crystal  space group  case  functional  remark  result
Cd2AlO3Cl  P4/nmm  -  ML-r²SCAN+U  -  compression modulus 84 GPa
Cu2CdSiTe4 (001) with a Sb2Te (0001) overlayer  -  -  ML-r²SCAN+rVV10 with HSE06 band edges  this method failed a lab check  ΦBn 0.71 eV
(21-30)-oriented scandium niobate surface  P6_3/mmc  from the bulk band edges  ML-HSE06  -  ionization energy 7.90 eV
BaNa4Ca11Si6SnSe16  C2  Si on Se's site  ML-r²SCAN+rVV10 with HSE06 band edges  further charges may be stable  ε(0/1-) − Ev 0.74 eV
amorphous Ca0.7Si0.3O1.3 on SiGe  -  -  ML-r²SCAN with hybrid band edges  a learned potential made the glass; this method failed a lab check  ΔEc (Ca0.7Si0.3O1.3 relative to SiGe) 2.26 eV
YPdCu  P-62m  (0001) surface  ML-r2SCAN  -  γ_surf 1.33 J/m²
SiAs2PAuO  P21/m  -  ML-r2SCAN  -  effective mass of a hole (m*h) 0.38 m₀
(100)-oriented Sr2Au6In3 surface  P-42m  -  ML-r2SCAN  -  vacuum work function 3.80 eV